Rough figures, taken from calculations and perturbed at random.

Our approximate r2SCAN+rVV10 with HSE06 band edges estimate of the E$_v$(film) - E$_v$(substrate) for R-3 CaPtF6(01-12) on Pna21 MgGeN2(010) is about -1.51 eV.
The E$_v$(film) - E$_v$(substrate) for tetragonal InGaSb$_2$(100) [zincblende (110)] deposited on cubic ZrOS(110), according to approximate r2SCAN+rVV10 with HSE06 band edges, is 2.01 eV.
For reference, the approximate r2SCAN+rVV10 with HSE06 band edges E$_v$(film) - E$_v$(substrate) for P21/m ZrSe3(001) on P42/nmc ZrO2(001) is about 2.69 eV.
This section concerns I23 Bi12GeO20(110) on P-4m2 AlInP2(112) [zincblende (110)], whose E$_v$(film) - E$_v$(substrate) in approximate r2SCAN+rVV10 with HSE06 band edges is about -0.97 eV.
For reference, the approximate r2SCAN+rVV10 with HSE06 band edges E$_v$(film) - E$_v$(substrate) for Pnma SrY2O4(101) on P21/m Zn3Mo2O9(001) is 0.2 eV.
We report the approximate r2SCAN+rVV10 with HSE06 band edges E$_v$(film) - E$_v$(substrate) for P63/m Si3N4(0001) on Fm-3m Na2O(111) as 0.99 eV.
Applied to Cmcm SnSe(010) on F-43m NdPdBi(100) (remark: 4f levels left out), approximate r2SCAN+rVV10 with HSE06 band edges gives the E$_v$(film) - E$_v$(substrate) as -0.7 eV.
What does approximate r2SCAN+rVV10 with HSE06 band edges give for the E$_v$(film) - E$_v$(substrate) of zinc-blende AlSb(110) deposited on cubic GaSb(110)? -0.31 eV.
In the approximate r2SCAN+rVV10 with HSE06 band edges description of cubic GeTe(110) deposited on orthorhombic CaZrO$_3$(001), the E$_v$(film) - E$_v$(substrate) is 4.60 eV.
The entry for hexagonal NaO(10$\bar{1}$0) deposited on cubic C(110) records the approximate r2SCAN+rVV10 with HSE06 band edges E$_v$(film) - E$_v$(substrate) as about -1.19 eV.
We report the approximate r2SCAN+rVV10 with HSE06 band edges E$_v$(film) - E$_v$(substrate) for post-perovskite CaPtO$_3$(001) deposited on cubic SiC$_2$N$_4$(100) as 3.30 eV.
Approximate r2SCAN+rVV10 with HSE06 band edges E$_v$(film) - E$_v$(substrate) for rhombohedral Sb$_2$Te$_3$(0001) deposited on trigonal Ge$_2$Sb$_2$Te$_5$(0001): about -0.12 eV.
The approximate r2SCAN+rVV10 with HSE06 band edges number for the E$_v$(film) - E$_v$(substrate) of rhombohedral B$_6$P(10$\bar{1}$1) deposited on cubic CrN(100) is -1.21 eV.
